ML-r²SCAN gives a (001)-oriented GaNi₅Nb₆ surface in P1̄ a surface energy of 2.27 J/m².
ML-r²SCAN+rVV10 with HSE06 band edges gives a Sb(0001) coating on scheelite-type BaWO₄(001) an electron barrier of 2.57 eV.
ML-DD-RSH-CAM predicts that a lithium vacancy (V_Li) in ordered Na₀.₅Li₀.₅GeCl₃ in R3 (remark: further charges may be stable) has a transition level above valence band (0/-1) of 1.37 eV.
ML-r²SCAN predicts that the (210) surface of AsSe in Fm-3m has a work function of 4.63 eV.
ML-r²SCAN+rVV10 predicts that monolayer MoS2 on TaN(100) has a unrelaxed work of separation of 1.63 J/m².
ML-r²SCAN predicts that cubic Laves phase Be₂Ta has a mean linear thermal expansion at 300 K of 7.1 ppm/K.
ML-r²SCAN, quasi-harmonic to first order predicts that W₃Al in Immm has a mean linear thermal expansion at 300 K by r2SCAN of 5.4 10⁻⁶/K.
ML-r²SCAN with HSE06 band edges gives substitutional zirconium on the lanthanum site (Zr_La) in TaMgLaSrO₆ in Pc (remark: further charges may be stable) a transition level above valence band (+1/0) of 4.80 eV.
ML-r²SCAN+rVV10 predicts that monolayer ZrS₂ on a Sb(0001) electrode has a unrelaxed work of separation of 0.28 J/m².
an ML model of a learned potential gives glassy lanthanum silicon yttrium titanium oxide (Si/(La+Si+Y+Ti) = 0.41, Y/(La+Si+Y+Ti) = 0.09, Ti/(La+Si+Y+Ti) = 0.04) a density of 4.71 g/cm³.
an ML model of a dielectric-dependent hybrid + SOC predicts that KTa₀.₂₅Sb₀.₇₅O₃/CaZrO₃, coherently strained to (001)-oriented Ba₀.₅Pb₀.₅TiO₃ (remark: this method failed a lab check) has a hole barrier from the first layer into the second of -0.31 eV.
ML-r²SCAN+rVV10 gives a (110)-oriented C₆Li₁₂N₂O₆P₂Pd₂ surface in P2₁/c a surface energy of 0.61 J/m².